Na₂Pb₂O₃ (R3̄m, rhombohedral) / ML-r2SCAN, of the electrons alone, at long wavelengths / birefringence 0.129
Tl₂BaCl₈ (C2/m, monoclinic) / ML-r2SCAN with spin–orbit coupling / conduction spin splitting 0.0 meV
NaCeF₇ (P2₁/c, monoclinic) / ML-r2SCAN+rVV10 shifted to the HSE06 gap / onset of direct absorption at 10 per μm 4.15 eV
Y3IrP3 (C2/m) / ML-r2SCAN meta-GGA / formation energy with spin-orbit coupling -1.51 eV/atom
Hf₃ZrGa₄Co₂Ni₃ (P4/mmm, tetragonal) / ML-r2SCAN meta-GGA / permittivity at 633 nm (ε2) 19.1
Si6H10O5 (Ibam) / ML-r2SCAN+rVV10 / predicted least direct gap slope with log volume 2.14 eV
Ca2AlNbO6 (P3m1) / ML-r2SCAN and r2SCAN+rVV10 / refractive index 2.05
MgHgSi₂P₄ (I4̄, tetragonal), Fe_Mg / ML-r2SCAN with HSE06 band edges (remark: further charges may be stable) / transition level below conduction band (+1/0) 1.79 eV
Fe(H₂AsO₄)₃ (R3̄c, rhombohedral) / ML-r2SCAN+U / largest spin moment within a sphere 4.10 μB
RbNa₂Sn₂Br₇ (Imm2, orthorhombic) / ML-DD-r2SCANH with spin-orbit coupling / excess of the least direct gap over the band gap by DD-r2SCANH 0.000 eV
Ba₂HfCu₆NiP₅ (P6̄m2, hexagonal) / ML-r2SCAN meta-GGA / largest spin moment within a sphere 0.45 μB
La₂Ag₃Ir (Cm, monoclinic) / ML-r2SCAN meta-GGA / Young's modulus 53 GPa
Mg4Pd3Zn (R-3m) / ML-r2SCAN meta-GGA / reflectance (550 nm) 70.2 %
AgLa(CrO₄)Cl₂ (P2₁2₁2₁, orthorhombic) / ML-r2SCAN meta-GGA / total infrared intensity 5172 km/mol
Cu3Zn13 (Amm2) / ML-r2SCAN meta-GGA / interband ε2 (1.5 eV) 15.3
KLiPtCl₆ (P312, trigonal) / ML-r2SCAN+rVV10 shifted to the HSE06 gap / refractive index at 589 nm (across c) 1.95